Estimated by a model fitted to DFT

Task: estimate the ML-r2SCAN+rVV10 result for a KBr(100)/In2O3(100) stack.
Answer: work of separation 0.92 J/m2

Task: estimate the ML-r2SCAN+rVV10 result for a SrTl(110)/Bi(01-12) stack.
Answer: work of separation 1.17 J/m2

Task: estimate the ML-r2SCAN+rVV10 result for a KMgH3(110)/RuSb2(110) stack.
Answer: work of separation 0.63 J/m2

Q: What does ML-r2SCAN+rVV10 give for Pnnm Pd2B(101) on I4/mmm TiH2(101)?
A: The work of separation is 2.37 J/m2.

Q: What does ML-r2SCAN+rVV10 give for an InN(11-20)/WS2(0001) stack?
A: The work of separation is 0.43 J/m2.

Q: What does ML-r2SCAN+rVV10 give for a Ca4Sb2O(001)/CaTe(100) stack?
A: The work of separation is 0.92 J/m2.

Task: estimate the ML-r2SCAN+rVV10 result for an AlTi4N3(0001)/Nb3B2(110) stack.
Answer: work of separation 5.32 J/m2

Q: What does ML-r2SCAN+rVV10 give for an YZn(111)/BeS(110) stack (remark: this method failed a lab check: work of separation)?
A: The work of separation is 0.94 J/m2.

Q: What does ML-r2SCAN+rVV10 give for a Cu(110)/NbFeSb(110) stack (remark: this method failed a lab check: work of separation)?
A: The work of separation is 3.09 J/m2.

Task: estimate the ML-r2SCAN+rVV10 result for the interface between Y(0001) and V-terminated V2AlC(0001) (remark: this method has passed no lab check, and failed one on pairs that react).
Answer: work of separation 3.2 J/m2

Q: What does ML-r2SCAN+rVV10 give for a NdCd(100)/SrCuAs(10-10) stack (remark: this method failed a lab check: work of separation)?
A: The work of separation is 1.53 J/m2.

Task: estimate the ML-r2SCAN+rVV10 result for a Sc3InN(100)/RuAl(100) stack.
Answer: work of separation 4.28 J/m2

Task: estimate the ML-r2SCAN+rVV10 result for a tetragonal YSi2(001)/InS(100) stack (remark: this method failed a lab check: work of separation).
Answer: work of separation 0.5 J/m2

Q: What does ML-r2SCAN+rVV10 give for a Pt3Si(110)/Cr3C2(001) stack?
A: The work of separation is 4.24 J/m2.

Task: estimate the ML-r2SCAN+rVV10 result for a SiO2(001) (I-42d)/MgIn2S4(100) stack.
Answer: work of separation 1.42 J/m2

Task: estimate the ML-r2SCAN+rVV10 result for a ZrSi(001)/Ti3AlN(111) stack.
Answer: work of separation 3.42 J/m2